# Output of a DFT surrogate for real and hypothetical materials

ML-r2SCAN+rVV10 run on RbAgUSe3 (Cmcm) finished: conduction-band effective mass = 4 m_e
ML-r2SCAN+rVV10 with HSE06 band edges run on Os(0001) on Hf-ended SrHfO3(010) (orthorhombic perovskite structure) finished: Schottky barrier height for electrons = 2.7 eV
ML-HSE06 with spin–orbit coupling run on GaAs/Al0.625Ga0.375As on Ge(110) (remark: this method failed a lab check) finished: conduction band offset of Al₀.₆₂₅Ga₀.₃₇₅As with respect to GaAs = 0.3 eV
ML-r2SCAN run on KGa₅Au₃ (Aem2) finished: average linear thermal expansivity at room temperature = 18 ppm/K
ML-r2SCAN run on Ba₂Gd₂S₄O₁₃ (C2/c), for T = 300 K finished: phonon thermal conductivity of the isotopically pure crystal = 1.2 W/mK
ML-r2SCAN with HSE06 band edges run on MnCoSi/4H-SiC(0001) (remark: this method failed a lab check) finished: Schottky barrier height for electrons = 1.2 eV
ML-r2SCAN+rVV10 with HSE06 band edges run on TaVO₅(101)/rhombohedral SrTiO₃(112̄0) heterojunction finished: valence band offset of TaVO₅ with respect to SrTiO₃ = -1.0 eV
ML-HSE06+D3 run on RuOCl2 (Fddd) finished: estimated energy gap = 1.6 eV
ML-r2SCAN+rVV10 run on Sr₃P₄(110)/AlGa₃N₄(010) [wurtzite (11-20)] interface (remark: this method failed a lab check) finished: W_sep = 1.1 J m-2
ML-r2SCAN+rVV10 run on amorphous Hf77Zr15N8 oxide (remark: a learned potential made the glass) finished: Young's modulus (Y) = 148 GPa
ML-r2SCAN run on Ca₄Sc₂In₃ (P6̄2m) finished: shear elastic modulus = 23 GPa
ML-HSE06 run on LaScPb₂O₇ (P6₃) finished: estimated energy gap = 2.5 eV
ML-r2SCAN run on SrSnTeO₆ (P312) finished: ε(0) = 9
ML-HSE06 with spin–orbit coupling run on In0.375Al0.4375Ga0.1875As/In0.0625Ga0.9375As on In0.375Al0.625As(001) (remark: this method failed a lab check) finished: valence band offset of In₀.₃₇₅Al₀.₄₃₇₅Ga₀.₁₈₇₅As with respect to In₀.₀₆₂₅Ga₀.₉₃₇₅As = -0.3 eV
ML-r2SCAN run on Sb₃Be on an a-ZrO₂ substrate, interfacial oxygen 4.5 nm⁻² (remark: a learned potential made the glass; this method failed a lab check) finished: effective metal work function = 4.3 eV
ML-r2SCAN run on amorphous germanium bismuth silicon oxide (Bi/(Ge+Bi+Si) = 0.39, Si/(Ge+Bi+Si) = 0.17) (remark: a learned potential made the glass) finished: static dielectric constant = 13
ML-r2SCAN+U run on Mg₂FeO₂(YO₃) (Pbam) finished: conduction-band effective mass = 14 m_e
ML-r2SCAN run on LaZn₂Ge₂(110) (I4/mmm) finished: work function = 3.8 eV
ML-r2SCAN run on Mo₂Al₃B₂(010) (Cmmm) finished: work function = 3.4 eV
an ML model of the study of adsorption in HSE06 (starting from r2SCAN's structures) run on BiY₂In₃O₉(100) (Pnma) finished: OH adsorption energy (HSE06) = 1.0 eV
ML-r2SCAN run on NiRhP (Pnma), (210) surface finished: E_ads of H₂O (r2SCAN) = -0.6 eV
ML-r2SCAN+rVV10 run on Ga₂BiSe (I4₁/amd) finished: bulk modulus B = 58 GPa
ML-r2SCAN+rVV10 run on Ba4Fe2Sb2Se5O5 (Pnma) finished: bulk modulus B = 46 GPa
ML-r2SCAN run on Na₃TmSc₂Se₆ (C2/m) finished: conduction-band effective mass = 0.7 m_e
ML-r2SCAN run on La2Zr2O7 (Fd-3m) finished: clamped-ion permittivity ε_∞ computed with the r2SCAN functional = 4.4
ML-r2SCAN+rVV10 with HSE06 band edges run on Ca₂Bi₂Se₅ (P3̄m1), Er_Ca defect, defect formation energy minimized over growth conditions (remark: further charges may be stable) finished: energy of defect formation with the Fermi level at the gap centre = 0.0 eV
ML-r2SCAN+rVV10 run on AgPbI₃ (Cm) finished: enthalpy of formation = -0.5 eV/atom
ML-r2SCAN run on crystalline Nb₃TiN₄ on an a-HfO₂ substrate (remark: a learned potential made the glass) finished: work of separation W_sep without relaxation = 2.0 J m-2
ML-r2SCAN run on AcVO₄(100) (I4₁/amd) finished: ionization potential (IP) = 7.1 eV
ML-r2SCAN+rVV10 run on PdBi₂/1L-PtTe₂ junction finished: ideal work of separation (unrelaxed) = 0.5 J m-2
ML-r2SCAN run on HoFe₈WC₂ (Cc) finished: ħω_p = 1.9 eV
ML-r2SCAN+rVV10 run on CuZnS2 (I-42d), (102) surface finished: work function = 6.0 eV